ML-r²SCAN+rVV10 predicts that the In₂Al₃Sb₅(1110) surface (I4̄m2, No. 119) (from the bulk band edges) has an ionization potential of 4.89 eV.

ML-DFT-r2SCAN gives the calcium triphosphide(312̄) surface (C2/m, No. 12) (from the bulk band edges) an ionization potential of 4.13 eV.

ML-DFT-r2SCAN gives the (100) surface of Ag₃(NI₃)₂(N₃) (Cmc2₁, No. 36) (from the bulk band edges) an ionization potential of 5.98 eV.

ML-DFT-r2SCAN predicts that the TaRuAs(110) surface (F4̄3m, No. 216) (from the bulk band edges) has an ionization potential of 4.30 eV.

ML-DFT-HSE06 gives the AsSbO₅(110) surface (C2/c, No. 15) (from the bulk band edges) an ionization potential of 11.09 eV.

ML-DFT-HSE06 gives the (010) surface of AgZn(CO₃)(OH) (Pmn2₁, No. 31) (from the bulk band edges) an ionization potential of 6.99 eV.

ML-DFT-HSE06 gives the CoAl₂VO₆(0001) surface (R3, No. 146) (from the bulk band edges) an ionization potential of 5.77 eV.

ML-DFT-HSE06 gives the C₁₂H₈CoN₂O₆(010) surface (C2/c, No. 15) (from the bulk band edges) an ionization potential of 6.28 eV.

ML-r²SCAN+U gives the Ta₃Mo(PO₄)₆(011̄2) surface (R3, No. 146) (from the bulk band edges) an ionization potential of 7.71 eV.

ML-DFT-HSE06 gives the melilite-type Ca₂MgGe₂O₇(001) surface (from the bulk band edges) an ionization potential of 5.04 eV.

ML-r²SCAN+rVV10 gives the (01-4) surface of PaSbF10 (P-1) (from the bulk band edges) an ionization potential of 11.03 eV.

ML-DFT-r2SCAN predicts that the Mg₅BeO₆(101) surface (Fdd2, No. 43) (from the bulk band edges) has an ionization potential of 5.56 eV.

ML-r²SCAN+U gives the (110) surface of Mg4MnO5 (C2/m) (from the bulk band edges) an ionization potential of 3.89 eV.

ML-DFT-HSE06 gives the SrLi₂S₂(110) surface (P4₂/m, No. 84) (from the bulk band edges) an ionization potential of 4.94 eV.

ML-DFT-r2SCAN gives the (001) surface of Rb2TeO4 (Pnma) (from the bulk band edges) an ionization potential of 6.06 eV.

ML-DFT-HSE06 predicts that the HBrO₃(203) surface (P2₁2₁2₁, No. 19) (from the bulk band edges) has an ionization potential of 8.92 eV.